Machine-learning estimates, not calculations

surrogate DFT-HSE06 run on wurtzite AlN, (Fe_{i}–Sc_{Al}) defect complex finished: E_b (Sc_{Al} (q = 0) + Fe_{i} (q = 0) ⇌ (Sc_{Al}–Fe_{i}) (q = 0), energy cost of separating the pair) = 0.44 eV
surrogate DFT-HSE06 run on InGaZnO4 (No. 10), (Li_{i}–Al_{Zn}) defect complex, ordered alloy finished: E_b (E_F at the VBM, energy cost of separating the pair) = -0.42 eV
surrogate DFT-HSE06 run on 2H-WS2 (P63/mmc), Si on W's site next to a vacancy of S (remark: shallow levels aren't counted) finished: (0/−) defect level above the top of the valence band = 0.2 eV
estimated DFT-HSE06 run on 4H-SiC, (O_{C}–F_{C}) defect complex finished: E_b (neutral pair from neutral constituents, energy cost of separating the pair) = 1.57 eV
estimated DFT-HSE06 run on cubic ZnS, (Hf_{Zn}–Be_{Zn}) defect complex finished: E_b (Be_{Zn} (q = 0) + Hf_{Zn} (q = +2) ⇌ (Be_{Zn}–Hf_{Zn}) (q = +2), energy cost of separating the pair) = 0.17 eV
ML-estimated DFT-HSE06 run on HfZrO4 (No. 7), (Cr_{i}–P_{Hf}) defect complex, ordered alloy (remark: shallow levels aren't counted) finished: (4+/3+) defect level below the bottom of the conduction band = 3.66 eV
surrogate DFT-HSE06 run on 2H-MoS2 (No. 194), (Vac_{S}–Sn_{Mo}) defect complex finished: E_b (neutral pair from neutral constituents, energy cost of separating the pair) = 0.76 eV
ML-predicted DFT-HSE06 run on alpha-Al2O3 (R-3c), Re on Al's site next to Ti on Al's site (remark: shallow levels aren't counted) finished: (+/0) defect level above the top of the valence band = 4.51 eV
ML-estimated DFT-HSE06 run on sinoite (Si2N2O), (La_{Si}–F_{O}) defect complex (remark: shallow levels aren't counted) finished: (0/2−) defect level below the bottom of the conduction band = 1.79 eV
estimated DFT-HSE06 run on wurtzite ZnO (P63mc), Mg on Zn's site next to Te on O's site (remark: shallow levels aren't counted) finished: (2+/+) defect level above the top of the valence band = 0.35 eV
estimated DFT-HSE06 run on β-Si3N4, (Be_{i}–Ti_{Si}) defect complex finished: E_b (Ti_{Si} (q = 0) + Be_{i} (q = 0) ⇌ (Ti_{Si}–Be_{i}) (q = 0), energy cost of separating the pair) = 1.74 eV
surrogate DFT-HSE06 run on zinc selenide, In at the Zn position neighboring B at the Zn position finished: E_b (E_F at the VBM, energy cost of separating the pair) = -0.19 eV
ML-estimated DFT-r2SCAN run on ZrO2 (P21/c), Pt migration by the interstitial mechanism, monoclinic, charge +1 finished: migration barrier = 2.62 eV
ML-DFT-HSE06 run on anatase TiO2, (Cu_{i}–Ca_{Ti}) defect complex (remark: shallow levels aren't counted) finished: (2+/0) defect level above the top of the valence band = 1.05 eV
ML-estimated DFT-HSE06 run on BN (No. 216), interstitial Co (Co_{i}) diffusion, zinc-blende, neutral charge state finished: migration barrier = 0.68 eV
ML-estimated DFT-r2SCAN run on CaF2 (No. 225), interstitial In (In_{i}) diffusion, fluorite-type, 3+ charge state finished: migration barrier = 2.36 eV
surrogate DFT-HSE06 run on SnO2 (No. 136), interstitial Re (Re_{i}) diffusion, rutile, 3+ charge state finished: migration barrier = 1.71 eV
ML-estimated DFT-HSE06 run on romarchite (SnO), complex formed by a Re substitutional on Sn and a F substitutional on O finished: E_b (F_{O} (q = +1) + Re_{Sn} (q = +1) ⇌ (F_{O}–Re_{Sn}) (q = +2), energy cost of separating the pair) = -0.22 eV
surrogate DFT-HSE06 run on zinc-blende AlAs (F-43m), Ta on Al's site next to interstitial H finished: E_b (Ta_{Al} (q = +2) + H_{i} (q = -1) ⇌ (Ta_{Al}–H_{i}) (q = +1), energy cost of separating the pair) = 1.33 eV
estimated DFT-HSE06 run on monoclinic Ga2O3, (Li_{i}–Te_{O}) defect complex (remark: shallow levels aren't counted) finished: (3+/+) defect level above the top of the valence band = 1.33 eV
estimated DFT-HSE06 run on monoclinic HfO2, (La_{Hf}–Cd_{Hf}) defect complex (remark: shallow levels aren't counted) finished: (0/−) defect level above the top of the valence band = 0.87 eV
ML-estimated DFT-r2SCAN run on Si (No. 227), interstitial Br (Br_{i}) diffusion, diamond-cubic, 1- charge state finished: migration barrier = 1.08 eV
ML-DFT-HSE06 run on cubic In2O3, (N_{O}–Cl_{O}) defect complex (remark: shallow levels aren't counted) finished: (5+/4+) defect level below the bottom of the conduction band = 1.88 eV
ML-predicted DFT-r2SCAN run on Y3Al5O12 (No. 230), interstitial Pd (Pd_{i}) diffusion, garnet, neutral charge state finished: migration barrier = 0.61 eV
surrogate DFT-HSE06 run on Cu2O (No. 224), (Fe_{i}–Hf_{Cu}) defect complex finished: E_b (neutral pair from neutral constituents, energy cost of separating the pair) = 0.76 eV
estimated DFT-HSE06 run on zircon-type ZrSiO4, (Ga_{Si}–Cu_{Zr}) defect complex (remark: shallow levels aren't counted) finished: (+/0) defect level above the top of the valence band = 0.19 eV
surrogate DFT-HSE06 run on zinc-blende SiGe (F-43m), B on Si's site next to Se on Si's site, an ordered alloy (remark: shallow levels aren't counted) finished: (+/0) defect level above the top of the valence band = 0.7 eV
ML-DFT-HSE06 run on wurtzite GaN (No. 186), (Zr_{Ga}–Ba_{Ga}) defect complex (remark: shallow levels aren't counted) finished: (2+/+) defect level below the bottom of the conduction band = 2.97 eV
estimated DFT-HSE06 run on ZnTe (No. 216), migration of the S_{Te}–Vac_{Te} pair, zinc-blende, 2+ charge state finished: migration barrier = 1.42 eV
ML-DFT-HSE06 run on low quartz (SiO2), (Ga_{O}–Al_{Si}) defect complex finished: E_b (E_F at the VBM, energy cost of separating the pair) = 4.32 eV
ML-predicted DFT-HSE06 run on GaP (No. 216), migration of the F_{P}–Vac_{P} pair, zinc-blende, 1- charge state finished: migration barrier = 2.64 eV
estimated DFT-HSE06 run on diamond (C), (Cr_{i}–As_{C}) defect complex (remark: shallow levels aren't counted) finished: (3+/2+) defect level above the top of the valence band = 0.65 eV